Values estimated by a neural network for materials that may not exist:

With ML-r2SCAN+rVV10, we obtain for TiCaSe₄ in bilayer form (remark: this method failed a lab check) a work of separation of 0.354 J/m².